- V(110)/scheelite-type BaWO$_{4}$(001): ML-r2SCAN+rVV10 with HSE06 band edges n-SBH 1.39 eV
- K$_{2}$NaLiMo$_{6}$Se$_{8}$ (space group #2), (10$\bar{2}$) face: ML-r2SCAN specific surface energy 0.33 J/m^2
- amorphous Ge39In30Ga19Sn12 oxide: ML-r2SCAN+rVV10 (remark: a learned potential made the glass) Young modulus 96 GPa
- amorphous Si46Sc29Ta25 oxynitride with 26% N: ML-HSE06 (remark: a learned potential made the glass) estimated band gap including tail states 3.89 eV
- BaCu(SeO3)2 (space group C2/c): ML-HSE06 ε$_{∞}$ 3.15
- Sc$_{4}$GaS$_{2}$ (space group #65), (021) face: ML-r2SCAN specific surface energy 1.04 J/m^2
- NiAuTe (space group #12), (20$\bar{1}$) face: ML-RPBE nitrogen adsorption energy calculated with the RPBE functional 2.19 eV
- ThOS(001) [P4/nmm]/TlInS$_{2}$(0001) [P6$_{3}$/mmc] interface: ML-r2SCAN+rVV10 (remark: this method failed a lab check) interface separation energy 0.22 J/m^2
- BaGeAs$_{2}$ (space group #122), (110) face: ML-r2SCAN+rVV10 specific surface energy 0.63 J/m^2
- PrSb2O4Br (space group P4/mmm), (001) surface plane: ML-r2SCAN+rVV10 (remark: 4f levels left out) E$_{vac}$ − E$_{VBM}$ 6.51 eV
- Zn$_{5}$Ni$_{24}$MnO$_{30}$ (space group #12), (40$\bar{1}$) face: ML-r2SCAN+U E$_{vac}$ − E$_{VBM}$ 4.31 eV
- potassium mercury aluminum telluride (KHgAlTe3) (space group C2/c): ML-r2SCAN G 9.1 GPa